Estimated by a model fitted to DFT

ML-r2SCAN+rVV10 run on Zr₂Se(110) (Pnnm)/AuSn(101̄1) (P6₃/mmc) interface finished: W_sep = 2.68 J/m^2
ML-r2SCAN+rVV10 run on Ibam Ba2ZnBi2(011) on R-3m RbSmS2(0001) finished: W_sep = 0.31 J/m^2
ML-r2SCAN+rVV10 run on NiSb₂(010) (Pnnm)/Ba₄Sb₂O(101) (I4/mmm) interface (remark: this method failed a lab check: work of separation) finished: W_sep = 0.95 J/m^2
ML-r2SCAN+rVV10 run on I4/mmm Pt2Si(101) on I4/mmm Sr4P2O(001) (remark: this method failed a lab check: work of separation) finished: W_sep = 1.6 J/m^2
ML-r2SCAN+rVV10 run on ZrSi(010) (Cmcm)/K₂Se₃(010) (Cmc2₁) interface (remark: this method failed a lab check: work of separation) finished: W_sep = 1.5 J/m^2
ML-r2SCAN+rVV10 run on SrHg(110) (Pm3̄m)/HgCdO₂(111̄) (C2/m) interface (remark: this method failed a lab check: work of separation) finished: W_sep = 2.16 J/m^2
ML-r2SCAN+rVV10 run on InP(100) (F4̄3m)/Ge(100) (Fd3̄m) interface finished: W_sep = 2.14 J/m^2
ML-r2SCAN+rVV10 run on SrNbO₃(010) (Pnma)/Cs₂S₃(010) (Cmc2₁) interface (remark: this method failed a lab check: work of separation) finished: W_sep = 1.26 J/m^2